Machine-learning estimates, not calculations

Crystal; Space group; Case; Method; Remark; Result
AlN; -; Al-site W adjacent to Al-site Hf (WAl–HfAl); estimated HSE06; shallow levels aren't counted; transition level above valence band (+1/0) 4.09 eV
antiferrodistortive SrTiO₃; -; Sr-site W adjacent to Ti-site Ga (WSr–GaTi); ML-estimated HSE06; shallow levels aren't counted; transition level above valence band (+1/0) 3 eV
Si; -; Na at an interstitial site adjacent to a Si vacancy (Naᵢ–Va_Si); ML-estimated HSE06; -; binding energy (positive if they attract) (v_Si(-2) + Na_i(+1) → v_Si–Na_i(-1)) 1.32 eV
GaSb; -; diffusion of the Ni_Ga-Va_Ga complex, charge state +1; ML-predicted r2SCAN; -; migration barrier 1.27 eV
HfZrO4; Pc; In on Hf's site next to interstitial N, an ordered alloy; surrogate HSE06; -; binding energy (positive if they attract) (In_Hf(-1) + N_i(-1) → In_Hf–N_i(-2)) -0.04 eV
4H-SiC; P6₃mc; Si-site S adjacent to C-site O (SSi–OC); surrogate HSE06; shallow levels aren't counted; transition level above valence band (+2/+1) 2.06 eV
zinc blende BAs; -; O at an interstitial site adjacent to Cu at an interstitial site (Oᵢ–Cuᵢ); surrogate HSE06; -; binding energy (positive if they attract) (Fermi level at mid-gap) 0.37 eV
ZnO; -; Zn-site Ti adjacent to O-site N (TiZn–NO); ML-predicted HSE06; -; binding energy (positive if they attract) (N_O(-1) + Ti_Zn(+2) → N_O–Ti_Zn(+1)) 1.71 eV
Sc₂O₃; Ia3̄; migration of the Be interstitial, bixbyite, charge state +2; ML-estimated HSE06; -; migration barrier 1.82 eV
GaN; -; Ni at an interstitial site adjacent to Ga-site Ge (Niᵢ–Ge_Ga); ML-estimated HSE06; -; binding energy (positive if they attract) (Ge_Ga(+1) + Ni_i(0) → Ge_Ga–Ni_i(+1)) 0.04 eV
Ge; -; migration of the P interstitial, charge state +3; ML-predicted r2SCAN; -; migration barrier 1.19 eV
ZrSiO4; I41/amd; Y migration by the interstitial mechanism, zircon-type, charge +3; estimated HSE06; -; migration barrier 0.59 eV
hexagonal La₂O₃; -; vanadium at an interstitial site adjacent to La-site Sr; estimated HSE06; shallow levels aren't counted; transition level above valence band (0/-1) 4.23 eV
bixbyite In₂O₃; -; Li at an interstitial site adjacent to a vacant In site (Liᵢ–Va_In); estimated HSE06; shallow levels aren't counted; transition level below conduction band (+1/-2) 1.08 eV
rutile GeO2; P42/mnm; Sb on Ge's site next to W on Ge's site; estimated HSE06; shallow levels aren't counted; transition level above valence band (+3/+2) 2.24 eV
zinc blende Si₀.₅Ge₀.₅; -; O at an interstitial site adjacent to Ge-site Fe (Oᵢ–Fe_Ge), ordered alloy; surrogate HSE06; -; binding energy (positive if they attract) (Fermi level at mid-gap) 0.55 eV
β-Ga2O3; C2/m; In on Ga's site next to Nb on Ga's site; ML-HSE06; shallow levels aren't counted; transition level above valence band (+1/0) 3.59 eV
beta-Si₃N₄; -; Si-site Zn adjacent to Si-site Mg (ZnSi–MgSi); ML-HSE06; -; binding energy (positive if they attract) (Mg_Si(-1) + Zn_Si(0) → Mg_Si–Zn_Si(-1)) 0.72 eV
cuprite (Cu₂O); -; Li at an interstitial site adjacent to Cu-site Sr (Liᵢ–Sr_Cu); ML-estimated HSE06; -; binding energy (positive if they attract) (Sr_Cu(-1) + Li_i(+1) → Sr_Cu–Li_i(0)) 0.96 eV
cubic diamond (C); -; Sc at a substitutional site adjacent to Re at a substitutional site (ScC–ReC); ML-estimated HSE06; shallow levels aren't counted; transition level above valence band (+1/0) 3.45 eV
monoclinic HfO2; P21/c; Cu on Hf's site next to a vacancy of Hf; ML-estimated HSE06; shallow levels aren't counted; transition level above valence band (0/-1) 0.97 eV
HfSiO₄; I4₁/amd; Si-site P adjacent to Si-site Mo (PSi–MoSi); surrogate HSE06; -; binding energy (positive if they attract) (Mo_Si(+1) + P_Si(+1) → Mo_Si–P_Si(+2)) -0.28 eV
CdTe; -; H at an interstitial site adjacent to Cd-site Mo (Hᵢ–Mo_Cd); ML-estimated HSE06; shallow levels aren't counted; transition level above valence band (+1/-1) 1.33 eV
ZnTe; -; Te self-interstitial adjacent to Cr at an interstitial site (Teᵢ–Crᵢ); ML-HSE06; shallow levels aren't counted; transition level below conduction band (+1/0) 1.35 eV